Estimates, from a fitted model

For each compound: ML-estimated work function [electronvolts]; ML-estimated bulk modulus [GPa]; ML-estimated thermal conductivity [W/(m K)]; ML-estimated Debye temperature [K]
Ag2Ir (#164) = 4.69 163 72 270
Zn1.16Sn0.84N2 = 4.51 141 23.8 460
EuO8S2V = 5.38 51 2.82 360
N2Na (#191) = 3.93 28.4 16.0 370
Ge2Sc2Te5 (#225) = 4.96 38.8 1.21 210
As2CsZn2 = 2.76 35.4 1.28 230
Bi2Te9Ti3 = 5.13 33.2 1.73 170
Ni2TeSe = 4.91 92 13.2 250